Machine-learning estimates, not calculations

## P63/mmc VP(10-10) on P63/mmc C(0001)
surrogate r²SCAN+rVV10 results
W_sep: 0.4 J/m^2

## Ac(111) [Fm-3m] on top of ZnSnP2(110) [I-42d]
surrogate r²SCAN+rVV10 results
remark: this method failed a lab check: work of separation
W_sep: 2 J/m^2